A fitted model's guesses for possibly hypothetical materials (not first-principles results):

Compound & Space group & Functional & Remark & Result \\
\hline
YCuS2 & P21/c & ML-HSE06 & - & estimated band-gap energy 2.22 eV \\
Pd$_{8}$RuSe$_{15}$ (palladium ruthenium selenide) & R3, #146 & ML-r²SCAN+rVV10 & - & enthalpy of formation -0.27 eV per atom \\
Ni$_{2}$Sc$_{2}$O$_{7}$ (nickel scandium oxide) & Fd$\bar{3}$m, #227 & ML-r²SCAN+U & - & K$_{0}$ 231 GPa \\
Ta$_{5}$B$_{6}$ (111) (Cmmm)/PbTiO$_{3}$ (100) (P4mm) interface & - & ML-r²SCAN+rVV10 with HSE06 band edges & this method failed a lab check & n-type SBH 0.50 eV \\
Al$_{2}$O$_{3}$-In$_{2}$O$_{3}$-SiO$_{2}$-SrO glass (molar ratio 57.1:21.4:16.1:5.4) & - & ML-r²SCAN+rVV10 & a learned potential made the glass & mass density (ρ) 4.10 g cm⁻³ \\
Ta$_{2}$PTe$_{2}$ (11$\bar{2}$3) & R$\bar{3}$m, #166 & ML-r2SCAN & - & surface energy 0.25 J/m2 \\
Ia-3 In2O3(100) on C2/c BiVO4(010) & - & ML-r²SCAN+rVV10 with HSE06 band edges & - & valence band discontinuity ΔE$_{v}$ (positive if higher in In$_{2}$O$_{3}$) -0.30 eV \\
LiGaGe$_{2}$O$_{6}$ & Pmn2$_{1}$, #31 & ML-HSE06 & without LO-TO splitting & highest Γ-point phonon frequency 865 cm^-1 \\
CuInP$_{4}$ (copper indium phosphide) & P2$_{1}$, #4 & ML-r2SCAN & - & G 43.1 GPa \\
Hf$_{6}$Ni$_{7}$Ga$_{16}$ intermetallic & I4/mmm, #139 & ML-r2SCAN & - & enthalpy of formation -0.51 eV per atom \\
Mg$_{3}$Ti$_{20}$Fe$_{16}$Cu intermetallic & P4/mmm, #123 & ML-r2SCAN & - & plasma frequency 2.53 eV \\
Y8Pd24Al & P-6m2 & ML-r2SCAN & - & G 47.9 GPa \\
AlSn$_{2}$Sb$_{3}$ (aluminum tin antimonide) & Immm, #71 & ML-r²SCAN+rVV10 & - & G 31.3 GPa \\
ScRu on InAlP2(110) & - & ML-r2SCAN & - & γ$_{int}$ -0.73 J/m2 \\
AgNbO$_{3}$ (silver niobium oxide) & Cm, #8 & ML-evGW0 & - & estimated band-gap energy 3.38 eV \\
AgNb3O8 & Cm & ML-HSEsol & - & estimated band-gap energy 3.10 eV \\
Ba$_{2}$InO$_{3}$I (001) & P4/nmm, #129 & ML-r2SCAN & - & E$_{vac}$ − E$_{VBM}$ 6.45 eV \\
Nb (110)/1L HfS$_{2}$ contact & - & ML-r²SCAN+rVV10 with HSE06 band edges & this method failed a lab check & n-type SBH 0.44 eV \\
PrMg$_{2}$ (111) (Fd$\bar{3}$m)/Bi$_{2}$Sn$_{2}$O$_{7}$ (110) (Fd$\bar{3}$m) interface & - & ML-r²SCAN+rVV10 with HSE06 band edges & this method failed a lab check; 4f levels left out & n-type SBH 0.45 eV \\
AlSb (001) with an YIn$_{3}$ overlayer & - & ML-r²SCAN with HSE06 band edges & this method failed a lab check & n-type SBH 0.64 eV \\
GdBi$_{3}$Te$_{2}$Se$_{4}$ (310) & Imm2, #44 & ML-r²SCAN+rVV10 & - & surface energy 0.43 J/m2 \\
amorphous Ca57Al43 oxide & - & ML-r²SCAN+rVV10 & a learned potential made the glass & per-atom formation energy -3.24 eV per atom \\
amorphous Hf60Co40 oxide & - & ML-r²SCAN+rVV10 & a learned potential made the glass & mass density (ρ) 8.39 g cm⁻³ \\
Ti$_{4}$NiAu intermetallic & P4/mmm, #123 & ML-r2SCAN & - & plasma frequency 3.58 eV \\